README: all listed values are machine-learned estimates of what the stated method would give and should not be cited as calculations or measurements. Some random noise has been added.

ML-predicted HSE06 | interstitial Co next to interstitial F in alpha-quartz GeO2 (P3121) | binding energy (positive if they attract) (between neutral defects) | 5.3 eV
What does ML-predicted HSE06 give for the defect-pair binding energy of an adsorbed N atom and a vacancy left by a missing S atom on neighbouring sites in single-layer MoS2 (remark: all defects neutral)? about 3.9 eV.
The pair stabilization energy (energy saved by combining two neutral defects into a neutral complex) obtained with ML-predicted HSE06 for single-layer WS2 with one Re atom in place of a host W atom sitting right next to a vacancy left by a missing W atom is about 0.7 eV.
Within ML-predicted HSE06, the E_bind (positive means attraction) for neutral defects for a vacancy of Si next to Bi on Si's site in α-quartz SiO2 (P3221) comes to 6.6 eV.
Our ML-predicted HSE06 estimate of the binding energy (positive if they attract) (between neutral defects) for substitutional Hf on the Ce site next to the Ta interstitial in ceria (CeO₂) (Fm-3m, #225) is 1.5 eV.
The ML-predicted r2SCAN film-substrate work of separation (including relaxation, with the impurity remaining on the surface where it is more stable) for the W (110)/rock salt-type TaN (001) stack with 4.2 S atoms per square nanometre between the layers (remark: not checked against measurements) is 1.87 J/m².
At the ML-predicted r2SCAN level, the relaxed separation work (lower of the values for leaving the impurity on the film or on the substrate) for Rh (111) on Ti-ended Ti3SiC2 (0001) with N at 0.56 monolayer coverage where the two meet (remark: not checked against measurements) is 2.6 J/m².
The ML-predicted r2SCAN dopant segregation energy (positive if the dopant prefers the semiconductor interior to every interface site) for the In-on-Si substitution at the Si (111) face beneath a layer of Pt (remark: an idealized interface) is about -1.8 eV.
The table lists the ML-predicted HSE06 E_bind (positive if bound) for neutral defects for an interstitial carbon atom complexed with sodium on the zinc site (C_{i}–Na_{Zn}) in cubic ZnTe as about 0.91 eV.
For one S atom in an interstitial position at the interface that Ge (110) forms with Zr3Si2 (U3Si2 type) (remark: an idealized interface), the ML-predicted r2SCAN interfacial dopant segregation energy is about -1.9 eV.
